To the reader: each result here is what a machine-learned model estimates the named functional would give, not a calculation or measurement. Some random noise has been added.

Method: surrogate hybrid DFT (HSE06); property: Eb (positive means attraction) for neutral pair from neutral constituents; structure: an In–N defect pair (In_Ti–N_O) in anatase (TiO₂); value: 0.06 eV.
Here the pair binding energy for neutral defects (positive = bound) for a complex of a Sc interstitial defect and a Zr substitutional on Al (Sc_i–Zr_Al) in AlN (aluminium nitride) is given by surrogate hybrid DFT (HSE06) as about 0.1 eV.
The surrogate hybrid DFT (HSE06) binding energy (positive if they attract) (between neutral defects) for a substitutional Al impurity paired with a substitutional Al impurity (Al_Ge–Al_Ge) in α-germanium is -0.3 eV.
This section concerns substitutional phosphorus on the Si site at the interface between Pt3Si and SiGe(100) (remark: an idealized interface), whose solute segregation energy (energy with the dopant at its preferred interface site less that with it in the semiconductor) in surrogate DFT (r2SCAN) is -0.8 eV.
For the palladium(001)-on-titanium dioxide (110) (rutile type) interface carrying titanium at 11.1 atoms per nm² (remark: this method failed a lab check: a work of adhesion's change between two substrates), the relaxed separation energy per unit area expected from surrogate r²SCAN+rVV10 is about 3.96 J m-2.
Method: surrogate hybrid DFT (HSE06); property: trap binding energy (last interstitial only, all species neutral, positive if trapped); structure: a vacancy whose nearest neighbours include three S in Ge after capturing one nickel atom in an interstitial position; value: 1.6 eV.
Surrogate DFT (r2SCAN) puts the relaxed separation work (lower of the values for leaving the impurity on the film or on the substrate) for copper(111) bonded to zircon-type hafnium silicate (100) with sulfur at 0.64 monolayer coverage in between (remark: not checked against measurements) at 0.1 J m-2.
Surrogate DFT (r2SCAN) predicts the relaxed interfacial work of separation for the copper(111)/rutile-type ruthenium dioxide (110) interface after the addition of an amount of nitrogen equivalent to 0.60 ML (remark: not checked against measurements) to be 0.10 J m-2.
Surrogate hybrid DFT (HSE06) | P on Ge's site next to Zn on Ge's site in zinc-blende SiGe (F-43m, an ordered alloy) | complex binding energy for neutral defects (energy released on pairing) | about 1.26 eV
Question: For indium on a host lattice site at the interface of germanium(100) with an overlayer of copper (remark: an idealized interface), what is the segregation energy (final minus initial energy as the dopant leaves the semiconductor interior for the best interface site) in surrogate DFT (r2SCAN)? Answer: -0.8 eV.
The value we adopt for the surrogate DFT (r2SCAN) segregation energy of substitutional gallium at the boundary between silicon(100) and a film of scandium (remark: an idealized interface) is -1.2 eV.
Note on an overlayer of gold(111) on Re-terminated rhenium diboride-type rhenium diboride (0001) with 3.9e14 atoms/cm² of boron at the buried interface (remark: not checked against measurements): relaxed separation energy per unit area with surrogate DFT (r2SCAN) is 3.07 J m-2.
The surrogate hybrid DFT (HSE06) value of the association energy (neutral pair from neutral constituents, energy cost of separating the pair) for the chromium-sulfur pair (Crᵢ–Sᵢ) in Si is about 0.4 eV.
At the surrogate DFT (r2SCAN) level, the work of separation after relaxation for rock salt-type sodium fluoride (001) coated with chromium(110), with a sheet density of 1.1e15 oxygen atoms per cm² at the boundary (remark: not checked against measurements) is about 0.39 J m-2.
The solute segregation energy (energy with the dopant at its preferred interface site less that with it in the semiconductor) obtained with surrogate DFT (r2SCAN) for an interstitial hafnium atom at an interface site in the PrYO3/germanium(100) stack (remark: an idealized interface; a learned potential made the glass) is -4.70 eV.
